Estimated by a model fitted to DFT

Within ML-HSE06, a nearest-neighbor pair of a Zn_Al substitution and substitutional Ga on the La sublattice in rhombohedral LaAlO3 is found to have a binding energy for Ga_La(0) + Zn_Al(0) → Ga_La–Zn_Al(0) of 0.39 eV.
Within estimated HSE06, the first-neighbour pair formed by P occupying one Te site and Ge occupying one Zn site in ZnTe in F-43m (remark: shallow levels aren't counted) is found to have a +1/-1 charge-state transition energy above the VBM of 1.21 eV.
Within ML-HSE06, the nearest-neighbour pair of the Ga monovacancy and one Y atom in place of a host Ga atom in beta-Ga2O3 in C2/m is found to have a pair binding energy (Y_Ga(0) + v_Ga(+1) → Y_Ga–v_Ga(+1)) of 0.08 eV.
A titanium atom occupying a silicon site beside chlorine replacing a carbon atom in 4H-SiC was studied in estimated HSE06, where its binding energy (Fermi level at the conduction band's bottom) equals 1.39 eV.
Br(O) diffusing via V(O), q = +1 in bixbyite Sc2O3 was studied in estimated r2SCAN, where its rate-limiting migration barrier equals 3 eV.
Within ML-estimated HSE06, Cu at an interstitial site as a nearest neighbour of Sn on the C sublattice in C in Fd-3m is found to have a binding energy (positive if they attract) (between neutral defects) of 0.05 eV.
Diffusion of interstitial vanadium in zinc-blende gallium phosphide (+2 charge state) was studied in ML-estimated r2SCAN meta-GGA, where its migration barrier equals 1.41 eV.
Within estimated HSE06, the nearest-neighbour configuration of one Be atom in place of a host Hf atom and Ta substituting for Hf in m-HfO2 is found to have a binding energy (positive if they attract) (Be_Hf(-2) + Ta_Hf(-1) → Be_Hf–Ta_Hf(-3)) of -0.13 eV.
Within ML-estimated r2SCAN, Mg in interstitial configuration with charge 0 in ZrO2 (monoclinic) is found to have a migration barrier of 2.16 eV.
Within ML-r2SCAN, tungsten migration by the interstitial mechanism in TiO2 in P42/mnm (rutile, charge +4) is found to have a diffusion barrier of 1.68 eV.
Within ML-estimated r2SCAN, interstitially diffusing S in charge state 0 in SnO2 in P42/mnm (rutile) is found to have an activation energy for migration of 0.75 eV.
A single Zr atom replacing B with an extra C atom between lattice sites as its nearest neighbour in c-BN was studied in ML-HSE06, where its neutral-state association energy equals 2.98 eV.
A complex of Ga substituting for Si and Ba substituting for Si at nearest-neighbour separation in α-quartz SiO2 was studied in surrogate HSE06 (remark: shallow levels aren't counted), where its E(0/-1) − E_VBM equals 2.22 eV.
Within ML-HSE06, the C_Ge-Sb_Ge pair in germanium (remark: shallow levels aren't counted) is found to have a ε(+1/0) referenced to the valence band edge of 0.64 eV.
Within ML-estimated HSE06, arsenic in place of one zinc atom paired with lithium at a zinc site in wurtzite ZnO (remark: shallow levels aren't counted) is found to have a transition level for +1/0 relative to the VBM of 1.91 eV.
Within surrogate HSE06, Ga in place of one Al atom next to a C atom at an interstitial site in wurtzite AlN (remark: shallow levels aren't counted) is found to have a +4/+2 ionization level above the VBM of 0.68 eV.
Within surrogate HSE06, Ti on Ge's site next to a vacancy of Ge in α-quartz GeO2 (remark: shallow levels aren't counted) is found to have a distance of the -1/-2 level below the conduction band of 1.6 eV.
A Mg_Ga substitution beside copper in place of one gallium atom in alpha-GaN was studied in ML-predicted HSE06 (remark: shallow levels aren't counted), where its depth of the -2/-3 level below the CBM equals 0.85 eV.
Na on Ge's site next to a vacancy of Si in zinc-blende SiGe (an ordered alloy) was studied in ML-predicted HSE06 (remark: shallow levels aren't counted), where its energy of the 0/-1 transition above the valence band top equals 0.34 eV.
Within surrogate HSE06, the H interstitial with Li occupying one La site as its nearest neighbour in hexagonal La2O3 is found to have a pair binding energy (Li_La(-2) + H_i(-1) → Li_La–H_i(-3)) of -0.01 eV.
A Mn_Ga substitution next to a H_i interstitial in crystalline InGaZnO4, with Ga and Zn ordered in rows was studied in ML-HSE06, where its charge-conserving binding energy for Mn_Ga(0) + H_i(+1) → Mn_Ga–H_i(+1) equals 0.14 eV.
Within estimated HSE06, the nearest-neighbour pair of Se at a site normally held by O and the Fe-on-Y substitution in cubic Y2O3 in Ia-3 is found to have a E_B (neutral) of 1.06 eV.
The O interstitial as a nearest neighbour of Be substituting for Al in α-Al2O3 in R-3c was studied in estimated HSE06 (remark: shallow levels aren't counted), where its thermodynamic +2/+1 level above the valence band equals 0.5 eV.
Within surrogate r2SCAN, diffusing Ge interstitials [+2] in zinc-blende AlAs is found to have a migration barrier of 1.34 eV.
Within estimated HSE06, selenium substituting for arsenic beside phosphorus substituting for gallium in zinc-blende GaAs in F-43m is found to have a binding energy when E_F lies at the conduction band's bottom of 0.72 eV.
P on Si's site next to interstitial Co in diamond cubic Si was studied in ML-HSE06, where its defect-pair binding energy for P_Si(+1) + Co_i(+1) → P_Si–Co_i(+2) equals -0.53 eV.
Within estimated r2SCAN, B_i in Nb in Im-3m (bcc) is found to have an energy barrier for diffusion (excluding formation) of 1.01 eV.
Within surrogate HSE06, Li on Zr's site next to Mg on Zr's site in zircon, ZrSiO4 is found to have a pair binding energy (Li_Zr(-1) + Mg_Zr(-1) → Li_Zr–Mg_Zr(-2)) of 0.62 eV.
Within ML-r2SCAN, Sr migration by the vacancy mechanism in Cu in Fm-3m (fcc, on Cu's site, paired with a vacancy of Cu) is found to have a diffusion barrier of 1.28 eV.
Ta on Zr's site next to Ti on Zr's site in Hf0.5Zr0.5O2 in hafnia's polar orthorhombic form, with Hf and Zr in alternate (001) planes was studied in ML-HSE06, where its binding energy at E_F = the host's own trapped hole's level equals -0.08 eV.
Hf occupying one Sn site in the first coordination shell of Na at an interstitial site in α-SnO in P4/nmm was studied in ML-HSE06, where its binding energy for all-neutral constituents equals 0.05 eV.
The Fe_Sr-Sr_O complex in tetragonal SrTiO3 was studied in surrogate HSE06 (remark: shallow levels aren't counted), where its transition level above valence band (0/-1) equals 3.05 eV.